Estimates for ideal, clean interfaces

Fd-3m YIr2(110) on R-3m SnSb2Te4(0001) / surrogate r²SCAN+rVV10 (remark: this method failed a lab check: work of separation) / W_sep: 2.32 J m⁻²